# A fitted model's guesses for materials that may not exist

[ML-r²SCAN+rVV10] monoclinic Al2SSe2 (space group C2/m, No. 12) (remark: without LO-TO splitting): top optical phonon = 490 cm-1
[ML-r2SCAN] trigonal LiNaS2Zn (space group P3m1, No. 156) (remark: without LO-TO splitting): top optical phonon = 411 cm-1
[ML-r²SCAN+rVV10] Ca2ZnSe5 (space group Cm) (remark: without LO-TO splitting): top optical phonon = 269 cm-1
[ML-r²SCAN+U] orthorhombic CaCu2O3 (space group Cmmm, No. 65) (remark: without LO-TO splitting): top optical phonon = 627 cm-1
[ML-r2SCAN] Sr2Cu5Pb3O10 (space group Pbam) (remark: without LO-TO splitting): top optical phonon = 635 cm-1
[ML-r2SCAN] triclinic F5SbSr (space group P-1, No. 2) (remark: without LO-TO splitting): top optical phonon = 529 cm-1
[ML-r²SCANh] tetragonal Ga2HgS4 (space group I-4, No. 82) (remark: without LO-TO splitting): top optical phonon = 368 cm-1
[ML-r²SCANh] rhombohedral LiNbO6W (space group R3, No. 146) (remark: without LO-TO splitting): top optical phonon = 983 cm-1
[ML-HSE06] Sr2RuO4 (space group Pbam) (remark: without LO-TO splitting): top optical phonon = 631 cm-1
[ML-r2SCAN] orthorhombic KMn3O11TiY2 (space group Cmc2_1, No. 36) (remark: without LO-TO splitting): top optical phonon = 732 cm-1
[ML-r2SCAN] orthorhombic B6Mg2O11 (space group Pnma, No. 62) (remark: without LO-TO splitting): top optical phonon = 1436 cm-1
[ML-r2SCAN] tetragonal Bi2ILaS4 (space group P4/mmm, No. 123) (remark: without LO-TO splitting): top optical phonon = 293 cm-1